At the ML-r2SCAN meta-GGA level, K3Nb3O6(ScO3)2 in No. 157 shows a largest clamped film e31f of 1.9 C/m².

At the ML-r2SCAN meta-GGA level, Na10Be4Si4O17 in No. 215 shows a largest clamped film e31f of 0.4 C/m².

According to ML-r2SCAN+U and HSE06, Co5O9 in P1 has a largest clamped film e31f of 0.30 C/m².

At the ML-r2SCAN meta-GGA level, Y2VS4(PS4) in No. 119 shows a largest clamped film e31f of 0.19 C/m².

At the ML-r2SCAN+U and HSE06 level, Sc3Cr2BiTe3S18 in No. 143 shows a largest clamped film e31f of 0.5 C/m².

According to ML-r2SCAN meta-GGA, Zn2GeSiN4 in No. 82 has a largest clamped film e31f of 0.5 C/m².

According to ML-r2SCAN meta-GGA, CaBi2SnO6 in R3 has a largest clamped film e31f of 7 C/m².

According to ML-r2SCAN meta-GGA, CuZn2AlSe4 in I-42m has a largest clamped film e31f of 0.05 C/m².

At the ML-r2SCAN meta-GGA level, BiAl4P5 in Imm2 shows a largest clamped film e31f of 0.13 C/m².

According to ML-r2SCAN+rVV10 and r2SCAN, HgBe2Se3 in No. 9 has a largest clamped film e31f of 0.20 C/m².

At the ML-r2SCAN meta-GGA level, Zn2Al2Se5 in C2 shows a largest clamped film e31f of 0.10 C/m².

According to ML-r2SCAN meta-GGA, Ac3Ga5ZrO14 in No. 150 has a largest clamped film e31f of 0.4 C/m².